The following values are all machine-learning estimates of the named functional's results, rather than calculations or measurements. Some random noise has been added.

System: the N_i defect at the interface of Tl on SiGe(001) (remark: an idealized interface); functional: surrogate r2SCAN; bulk-to-interface transfer energy (dopant energy at the best interface site minus that in the semiconductor): -1.9 eV.
In this work, the work of separation for Pb(001) on TaN-ended ε-TaN-type TaN(11-21) with C at 9.5 atoms per nm² between them (remark: not checked against measurements) at the surrogate r2SCAN level is 0.8 J/m².
For Ta(110) deposited over an amount of Zr equivalent to 1/4 ML on B-type pentoxide-type Nb2O5(111) (remark: this method failed a lab check: a work of adhesion's change between two substrates), we find the surrogate r2SCAN+rVV10 relaxed work of separation (impurity left on the energetically preferred surface) to be 2.6 J/m².
For reference, the surrogate HSE06 binding energy (neutral pair relative to its separate neutral parts, positive if bound) for Mn at an interstitial site in the first coordination shell of substitutional Mn on the Si site in silicon is 2.6 eV.
The surrogate r2SCAN value of the dopant segregation energy for the S interstitial at the Si(111) face beneath a layer of Au (remark: an idealized interface) is -1.7 eV.
Using surrogate r2SCAN, we find that the minimum segregation energy (interface minus semiconductor interior, at the most favourable site) for the S interstitial where Cr3Ga meets Si(001) (remark: an idealized interface) is -3.0 eV.
In surrogate HSE06, the complex binding energy (sum of the two neutral formation energies minus that of the neutral pair) associated with Sb on the O sublattice immediately neighbouring Nb at a site normally held by Zn in wurtzite ZnO is 1.88 eV.
Evaluating the pair binding energy (neutral charge states, negative if unbound) for an interstitial Hf atom in the first coordination shell of Si substituting for P in zinc-blende InP with surrogate HSE06 gives 2.0 eV.
We report the surrogate HSE06 defect-pair binding energy for the 1NN complex of an empty Hf lattice site with Ni at a site normally held by Si in HfSiO4 (remark: all defects neutral) as 1.68 eV.
